Estimates, from a fitted model

Columns: ML-estimated energy gap [electron volts]; ML-estimated melting point [K]; ML-estimated Young modulus [gigapascals]
Rb3Ta2Te11As | 0.82 892 22.6
RbGd0.6Sm0.4Te4 | 0.86 1230 38.1
K3Ga3Ge7S19.95O0.05 | 3.24 1005 40.2
Nd0.4Lu0.6VO4 | 3.58 1993 132
Sn10Sb2Te4Se7S2 | 0.60 857 38.6
K8SiSb4 | 0.97 969 19.2
NdCuSeO | 2.65 1746 93
CsAg5O3 | 1.70 959 30.3
La0.3B0.7VO4 | 3.05 1284 88
K4Al1.2In2.8Si19 | 1.09 1098 86
Al0.95In0.05N | 5.43 2505 302
Na0.82Cs0.18NbS2 | 1.22 1656 118
Cs2SnBr5.1Cl0.9 | 3.14 806 14.5
Nd10Se14N0.1O0.9 | 1.98 1805 83
CrB1.84Rh0.16Pb6O12 | 1.77 1078 46.4
K2InCuS4 | 1.99 975 35.3
YAgGeTe4 | 0.58 1030 38.5
KLiAs2O6 | 5.03 1062 70
caesium tetrachloroaurate | 2.43 558 13.0
Cd8Ga5O15F | 2.97 1561 108
MgAl2TiO6 [P21/c] | 4.09 1926 286
AgAl0.94Ga0.06Te2 | 2.15 1099 46.3
In0.89Ga0.11N | 1.14 1633 155
Ga1.69Al0.31O3 | 5.16 1922 232